According to ML-r2SCAN meta-GGA, Zr16Fe5N6O12 (R-3m) has a B_0 of 212 GPa.
At the ML-r2SCAN+rVV10 level, the fluorite-type NiSi2(111)–Cr(110) interface (remark: this method failed a lab check) shows a work of interfacial separation per unit area of 3.51 J/m².
At the ML-HSE06+SOC level, InP/In0.625Al0.375As0.875P0.125 on GaAs(001) (remark: this method failed a lab check) shows a valence band offset ΔE_v (positive if lower in In0.625Al0.375As0.875P0.125) of -0.26 eV.
At the ML-HSE06+SOC level, an InAlAs (50% In)/In0.8125Ga0.1875As0.375P0.625 heterostructure, coherently strained to (001)-oriented InP (remark: this method failed a lab check) shows a valence band offset ΔE_v (positive if lower in In0.8125Ga0.1875As0.375P0.625) of -0.03 eV.